compound & space group & case & method & remark & result \\
\hline
Cu(001) on TiSi(001) (FeB structure) & - & - & ML-r2SCAN+rVV10 & this method failed a lab check & W$_{sep}$ 3.08 J/m^2 \\
Hg$_8$H$_{13}$AgO$_2$ & P2 & - & ML-r2SCAN+rVV10 & - & valence-band hole effective mass 0.86 m0 \\
Ru$_4$PdIr$_{18}$Ni$_6$ & Immm & (001) slab & ML-DFT-r2SCAN & - & work function φ 5.03 eV \\
interface of Hg$_{0.3125}$Mg$_{0.6875}$S$_{0.5625}$Te$_{0.4375}$ with InSb on a (110) GaSb substrate & - & - & ML-HSE06 + spin-orbit coupling & this method failed a lab check & VBO (first layer relative to the second layer) -1.67 eV \\
ThPb$_2$Ba$_3$O$_9$ & P$\bar{3}$m1 & - & ML-DFT-HSE06 & - & electronic dielectric constant 4.56 \\
amorphous Al82Hf12Zr6 oxide & - & - & ML-r2SCAN+rVV10 & a learned potential made the glass & elastic modulus 159 GPa \\
W(110) on top of bixbyite-type Sc$_2$O$_3$(110) & - & - & ML-r2SCAN+rVV10 with HSE06 band edges & - & electron Schottky barrier 1.75 eV \\
HfCrBaO$_6$ & Pc & - & ML-DFT-r2SCAN & - & static dielectric constant ε$_0$ 19.9 \\
Hg$_2$Ir$_3$Sc$_4$ & P4mm & - & ML-DFT-r2SCAN & - & plasma energy 3.65 eV \\
Cd(0001) on top of wurtzite-type GaN(11$\bar{2}$0) & - & - & ML-r2SCAN+rVV10 with HSE06 band edges & - & electron Schottky barrier 1.11 eV \\
HfSrS$_3$ & Pnma & interchange of one Sr atom and one Hf atom, charge: 0 & ML-r2SCAN+rVV10 & - & antisite pair formation energy (nearby sites) 2.81 eV \\
Na2GaAlTe4 & I-42m & (001) surface & ML-r2SCAN+rVV10 & - & E$_{vac}$ − E$_{VBM}$ 4.19 eV \\
a-Ag–Te–Se (11 at.% Ag, 30 at.% Te and 59 at.% Se) & - & - & ML-r2SCAN with HSE06's shift & a learned potential made the glass; this method failed a lab check & predicted E$_g$ (Tauc) 0.60 eV \\
Mo$_5$VNb$_4$ & P4/mmm & - & ML-DFT-r2SCAN & - & elastic shear modulus 69 GPa \\
RuPaI$_2$Cl$_2$ & Pmma & - & ML-r2SCAN+rVV10 & - & ΔH$_f$ -1.26 eV/atom \\
CrCoO$_3$ & R$\bar{3}$ & - & ML-r2SCAN+U and HSE06 & - & static dielectric constant ε$_0$ 10.3 \\